Compound; Space group; System; Functional; Remark; Result
Cu13Zn3 (101) surface; P4/mmm; -; ML-DFT-r2SCAN; -; E_surf 1.63 J/m2
YZrTaN4; Pnma; V_{Y}, in the growth environment that most promotes this defect; ML-r²SCAN with HSE06 band edges; further charges may be stable; energy of defect formation with the Fermi level at the gap centre 5.38 eV